A fitted model's guesses for materials that may not exist (not calculations).

When the TaN(10-11) [P-62m]/AgYTe2(001) interface is calculated with ML-r²SCAN+rVV10 with HSE06 band edges (remark: this method failed a lab check), the electron injection barrier is 0.46 eV.
When the PrCd(100)/Ga2AsP(001) [zincblende (100)] interface is calculated with ML-r²SCAN+rVV10 with HSE06 band edges (remark: this method failed a lab check; 4f levels left out), the electron injection barrier is 0.88 eV.
We ran ML-r²SCAN+rVV10 with HSE06 band edges on the PtSe2(0001)/FeGa3(001) interface (remark: this method failed a lab check) and found that its electron injection barrier is 0.41 eV.
When the NbC(100)/Rb2O(111) interface is calculated with ML-r²SCAN+rVV10 with HSE06 band edges (remark: this method failed a lab check), the electron injection barrier is 2.10 eV.